Estimated by a model fitted to DFT

4H-SiC [P63mc], W on Si's site next to interstitial Fe by ML-predicted HSE06 (remark: shallow levels aren't counted) → trap level E_t − E_v (2+/3+) 0.2 eV
bixbyite In2O3, Sr(In)–Co(i) center by ML-estimated HSE06 → binding energy of the complex for (Sr(In)-Co(i))^× formed from Sr(In)′ + Co(i)^• (positive if bound) 0.61 eV